Machine-learning estimates, not calculations

[ML-estimated r2SCAN] ordered crystalline IGZO, interstitial hydrogen diffusion, 1- charge state: migration barrier = 0.89 eV